amorphous Sb27Ga3Te70; ML-r²SCAN+rVV10 (remark: a learned potential made the glass); per-atom formation energy 0.01 eV per atom
monoclinic calcium manganese iron oxide Ca₅Mn₄FeO₁₀ [C2/m, #12]; ML-r²SCAN+U (remark: without LO-TO splitting); maximum zone-center phonon frequency (no LO-TO splitting) 539 cm-1
tetragonal GaGeInSiTc₂ [P4mm, #99]; ML-HSEsol (remark: without LO-TO splitting); maximum zone-center phonon frequency (no LO-TO splitting) 388 cm-1
monoclinic SrPdNi intermetallic [P2, #3]; ML-r2SCAN (remark: without LO-TO splitting); maximum zone-center phonon frequency (no LO-TO splitting) 232 cm-1
monoclinic cesium beryllium vanadium sulfide CsBeVS₃ (100) surface [C2/m, #12]; ML-r²SCAN+rVV10; surface energy 0.27 J/m²
melt-quenched amorphous Si₀.₉₇La₀.₀₃O₁.₉₈₅; ML-r²SCAN+rVV10 (remark: a learned potential made the glass); dens. 2.35 g/cm³
orthorhombic PTO (120) surface [Pbam, #55]; ML-r2SCAN; surface energy 0.77 J/m²
Sb [R-3m], dilute Rh solute; ML-r²SCAN+rVV10; solution enthalpy referenced to the pure solute element 0.23 eV